{"formula": "LiCa6B2 (0001) surface", "sg": "P-6m2, #187", "xc": "ML-DFT (PBEsol)", "surface energy γ [J/m²]": 0.41}
{"formula": "AgHgOCl (1 0 0) surface", "sg": "Pmma, #51", "xc": "ML-r2SCAN meta-GGA", "surface energy γ [J/m²]": 0.29}
{"formula": "In2SiS4 (1 2 0) surface", "sg": "P42/m, #84", "xc": "ML-r2SCAN+rVV10", "surface energy γ [J/m²]": 0.26}
{"formula": "SrCo4O8", "sg": "C2/m", "case": "(221) surface", "xc": "ML-r2SCAN+U", "surface energy γ [J/m²]": 1.01}
{"formula": "C12Mn12As5 (3 1 1) surface", "sg": "F-43m, #216", "xc": "ML-DFT (PBEsol)", "surface energy γ [J/m²]": 1.83}
{"formula": "Hf2As (1 1 1) surface", "sg": "P4/nmm, #129", "xc": "ML-r2SCAN+rVV10", "surface energy γ [J/m²]": 1.81}
{"formula": "MgIn2HfO6 (10-11) surface", "sg": "R3, #146", "xc": "ML-r2SCAN meta-GGA", "surface energy γ [J/m²]": 1.55}
{"formula": "Sm2AlFeO6", "sg": "P21/m", "case": "(100) surface", "xc": "ML-r2SCAN meta-GGA", "surface energy γ [J/m²]": 1.48}
{"formula": "BaSrO2", "sg": "Pnma", "case": "(211) surface", "xc": "ML-r2SCAN meta-GGA", "surface energy γ [J/m²]": 0.72}
{"formula": "Zr3Mn6Te2Se4O12 (1 0 2) surface", "sg": "P4/mmm, #123", "xc": "ML-r2SCAN meta-GGA", "surface energy γ [J/m²]": 0.79}
{"formula": "Pd7PtIn2Al2 (1 1 0) surface", "sg": "Pm, #6", "xc": "ML-r2SCAN+rVV10", "surface energy γ [J/m²]": 1.73}
{"formula": "YNiTiS5 (0 1 1) surface", "sg": "Pbam, #55", "xc": "ML-r2SCAN+rVV10", "surface energy γ [J/m²]": 0.68}
{"formula": "BaSnS3 (0 0 1) surface", "sg": "Pnma, #62", "xc": "ML-r2SCAN+rVV10", "surface energy γ [J/m²]": 0.54}
{"formula": "LiReO4 (lithium rhenate(VII))", "sg": "I41/acd, #142", "case": "(1 0 1) facet", "xc": "ML-DFT (PBEsol)", "surface energy γ [J/m²]": 0.18}
{"formula": "Ca6ZrTa3Rh2 (1 1 -1) surface", "sg": "Cm, #8", "xc": "ML-r2SCAN+rVV10", "surface energy γ [J/m²]": 0.80}
{"formula": "Na2AgTiCl6 (10-12) surface", "sg": "P-31c, #163", "xc": "ML-r2SCAN+rVV10", "surface energy γ [J/m²]": 0.31}
{"formula": "Cr5Te6Rh4Se8 (0 1 0) surface", "sg": "Cmc21, #36", "xc": "ML-r2SCAN meta-GGA", "surface energy γ [J/m²]": 0.51}
{"formula": "CeHfTi4Ge2O16", "sg": "P2", "case": "(11-2) surface", "xc": "ML-r2SCAN meta-GGA", "surface energy γ [J/m²]": 1.12}
{"formula": "Mg4ThN4 (0 0 1) surface", "sg": "I4/m, #87", "xc": "ML-r2SCAN meta-GGA", "surface energy γ [J/m²]": 1.01}
{"formula": "Ca2SnGeTe4 (1 3 2) surface", "sg": "Cmmm, #65", "xc": "ML-r2SCAN+rVV10", "surface energy γ [J/m²]": 0.41}
{"formula": "Cs6Pb5InI18 (1 1 -1) surface", "sg": "P1, #1", "xc": "ML-r2SCAN+rVV10", "surface energy γ [J/m²]": 0.20}
{"formula": "Ca2Y5Mg5Zn3Au3", "sg": "P2/m", "case": "(11-3) surface", "xc": "ML-r2SCAN meta-GGA", "surface energy γ [J/m²]": 0.98}
{"formula": "ScPtGe (11-23) surface", "sg": "P63mc, #186", "xc": "ML-r2SCAN+rVV10", "surface energy γ [J/m²]": 1.72}
{"formula": "NaAu3 (0 0 1) surface", "sg": "Cmcm, #63", "xc": "ML-r2SCAN meta-GGA", "surface energy γ [J/m²]": 0.71}